Approximate values from a learned model

With ML-DFT (r2SCAN), we obtain for Au5Ba2Zn5 in Pmmm a predicted Eg of 0.00 eV. With ML-DFT (r2SCAN), we obtain for GdCo2Ni2GeB2C in Cm a predicted Eg of 0.00 eV.